At the ML-HSE06 level, Tb2InAlO6 (space group P21/c) shows a static dielectric constant κ of 18.2.
At the ML-r²SCAN+rVV10 level, Ga2Ho3Na2K3Te10 (space group I-4m2) shows a static dielectric constant κ of 13.8.
According to ML-r²SCAN and r²SCAN+rVV10, Al2Cd2Te5 (space group P1) has a static dielectric constant κ of 9.9.
According to ML-r2SCAN, ZnP2 (space group P43212) has a static dielectric constant κ of 10.0.
At the ML-r2SCAN level, WScK3O6 (space group R-3m) shows a static dielectric constant κ of 17.7.
At the ML-r2SCAN level, Li2In2Te6O16 (space group P-1) shows a static dielectric constant κ of 15.1.
According to ML-r2SCAN, AlBiSr3O6 (space group P21/c) has a static dielectric constant κ of 15.2.
According to ML-r²SCANh, Sn2ZrHfGe2O12 (space group C2) has a static dielectric constant κ of 15.7.
According to ML-HSE06, Sc2YNdO6 (space group Pmc21) has a static dielectric constant κ of 25.4.
At the ML-r2SCAN level, NbGa3O7 (space group R3m) shows a static dielectric constant κ of 12.5.
At the ML-r2SCAN level, BiScSrI6 (space group R3c) shows a static dielectric constant κ of 9.6.
At the ML-r2SCAN level, GaInMgS4 (space group I-4) shows a static dielectric constant κ of 7.9.